# Learned estimates of DFT results for materials that may not exist (not simulated directly)

When Y4Sc2Fe6Si3Ge6 (space group C2/m) is calculated with ML-r2SCAN, the log moment slope with log volume is 1.29.
We ran ML-r²SCAN+U on Cr2ZrSbO8 (space group Cmmm) and found that its log moment slope with log volume is 0.52.
When Ca2CrNbO6 (space group I4/m) is calculated with ML-r²SCAN+U, the log moment slope with log volume is 0.18.
We ran ML-r2SCAN on Ho3CoPt4Rh2 (space group P21/m) (remark: 4f moments left out) and found that its log moment slope with log volume is 0.64.
When CoY4 (space group F-43m) is calculated with ML-r2SCAN, the log moment slope with log volume is 2.81.
When V2Pd4Pt3 (space group C2/m) is calculated with ML-r2SCAN, the log moment slope with log volume is 3.63.
We ran ML-r²SCAN+U on MnTiO4 (space group I41md) and found that its log moment slope with log volume is 0.55.
When HfZr8Al4CoAgIr2 (space group Amm2) is calculated with ML-r2SCAN, the log moment slope with log volume is 3.70.
When LaSc3Co8Ge3Pt3 (space group P21) is calculated with ML-r2SCAN, the log moment slope with log volume is 1.21.
When MnCo3P4 (space group Pm) is calculated with ML-r2SCAN, the log moment slope with log volume is 4.28.
When Sc3Mn2AuGe3 (space group Amm2) is calculated with ML-r2SCAN, the log moment slope with log volume is 0.73.
We ran ML-r2SCAN on RuPd2Sb5 (space group I4/mmm) and found that its log moment slope with log volume is 4.66.
When Sc2MnRu (space group P4/mmm) is calculated with ML-r2SCAN, the log moment slope with log volume is 0.67.
We ran ML-r2SCAN on Hg2Ni3 (space group P4/nmm) and found that its log moment slope with log volume is 1.14.
We ran ML-r2SCAN on Co12Cu10SiNi7 (space group C2/m) and found that its log moment slope with log volume is 0.61.
When V3Zn4 (space group P21/m) is calculated with ML-r2SCAN, the log moment slope with log volume is 3.67.
When LuTaRuW2 (space group Pmn21) is calculated with ML-r2SCAN, the log moment slope with log volume is 5.61.
When Hf5V2Sb2As (space group Pm) is calculated with ML-r2SCAN, the log moment slope with log volume is 3.04.
We ran ML-r²SCAN+rVV10 on CuCrP2Te6 (space group C2) and found that its log moment slope with log volume is 0.27.
We ran ML-r2SCAN on NiHf6Zn (space group P4/mmm) and found that its log moment slope with log volume is 4.80.
When RhV2Te4 (space group C2/m) is calculated with ML-r2SCAN, the log moment slope with log volume is 0.76.
When V5Cr4Ni (space group P4/mmm) is calculated with ML-r2SCAN, the log moment slope with log volume is 4.58.
We ran ML-r2SCAN on Mn5SbFe4 (space group P4/mmm) and found that its log moment slope with log volume is 0.74.
When CoRu4ZnGa2 (space group P4/mmm) is calculated with ML-r2SCAN, the log moment slope with log volume is 1.40.